Values estimated by a neural network for real and hypothetical materials:

Formula & Symmetry & System & Method & Remark & Result \\
\hline
monolayer SnO on NiSi2(110) & - & - & ML-r2SCAN+rVV10 with HSE06 band edges & this method failed a lab check & n-type barrier height 1.51 eV \\
Ta₇AlC₈(001) slab & Pmmn & - & ML-RPBE & - & energy of oxygen adsorption with the revised Perdew–Burke–Ernzerhof (RPBE) functional -0.56 eV \\
NiGe/BAs(110) Schottky junction & - & - & ML-r2SCAN with HSE06 band edges & this method failed a lab check & n-type barrier height 1.48 eV \\
Ni₂TiGe(100) slab & Fm-3m & - & ML-r2SCAN meta-GGA & - & E_vac − E_F 4.54 eV \\
single-layer GeSe in contact with NiSi₂(111) & - & - & ML-r2SCAN+rVV10 with HSE06 band edges & this method failed a lab check & n-type barrier height 1.02 eV \\
Ag(111) on CeO₂(111) & - & - & ML-r2SCAN+rVV10 with HSE06 band edges & - & n-type barrier height 0.84 eV \\
amorphous Ge₀.₃As₀.₁₆Te₀.₅₄ & - & - & ML-r2SCAN with HSE06's shift & a learned potential made the glass; this method failed a lab check & estimated optical band gap (Tauc) 0.56 eV \\
Ir solute in Mo at 800 K & - & - & ML-r2SCAN meta-GGA & - & grain boundary segregation free energy -1.25 eV \\
crystalline Nb₃TiN₄ electrode on Al₂O₃ & - & - & ML-r2SCAN meta-GGA & a learned potential made the glass & unrelaxed work of separation 1.22 J/m² \\
Ca₆Ga₄Si₃O₁₈ & P2₁/c & - & ML-r2SCAN meta-GGA & - & orientation-averaged linear expansion coefficient α(300 K) 6.6 ppm/K \\
Cu₂ZnGeS₄ & Pmn2₁ & substitutional Pt on the Ge site & ML-r2SCAN with HSE06 band edges & further charges may be stable & acceptor level (0/−1) above E_v 0.80 eV \\
La₂CoO₄(011) slab & Cmce & from the bulk band edges & ML-r2SCAN+U & - & ionization potential (IP) 3.72 eV \\
FeCo₂Ir₅Pd₂(210) slab & F-43m & - & ML-r2SCAN meta-GGA & - & E_vac − E_F 4.88 eV \\
amorphous C-H (44 at.% H, balance C, 2.342 g/cm3) & - & - & ML-r2SCAN+rVV10 & a learned potential made the glass & per-atom formation energy 0.23 eV per atom \\
ordered Cs₀.₆Li₀.₄PrMnTe₃ & P-3m1 & - & ML-r2SCAN+rVV10 & - & hole effective mass m_h* 1.56 m_0 \\
YLiTe₂ & P-42₁m & Y-on-Li antisite, at the allowed chemical potentials that minimize its formation energy & ML-r2SCAN+rVV10 with HSE06 band edges & further charges may be stable & formation energy with the Fermi level at midgap -0.46 eV \\
BaB₃C₁₂N₃H & P-6 & - & ML-r2SCAN meta-GGA & - & compression modulus 122 GPa \\
single-layer ZrNCl in contact with Ag(111) & - & - & ML-r2SCAN+rVV10 with HSE06 band edges & this method failed a lab check & n-type barrier height 0.12 eV \\
Fr₂AuCl₅(103) slab & I4mm & - & ML-r2SCAN+rVV10 & - & specific surface energy 0.21 J/m² \\
TaAs₂(20-1) [C2/m]/SrMoO₄(101) [I4₁/a] interface & - & - & ML-r2SCAN+rVV10 with HSE06 band edges & this method failed a lab check & n-type barrier height 2.43 eV \\
amorphous W₀.₆₇Bi₀.₃₃O₂.₅₀₅ & - & - & ML-r2SCAN with HSE06's shift & a learned potential made the glass; this method failed a lab check & estimated optical band gap (Tauc) 3.90 eV \\
MgB₂C₄ & C2/c & neutral B vacancy defect, B-rich limit & ML-r2SCAN meta-GGA & - & ΔE_f 4.36 eV \\
stack with a mixed oxide of dysprosium (75%) and cesium (25%) between amorphous SiO₂ and amorphous HfO₂ & - & - & ML-r2SCAN meta-GGA & a learned potential made the glass; this method failed a lab check; the HfO2 is largely crystalline & change in threshold voltage -0.739 V \\
ZnPdScO₄ & C2/c & - & ML-r2SCAN meta-GGA & - & optical dielectric constant calculated with r2SCAN 6.36 \\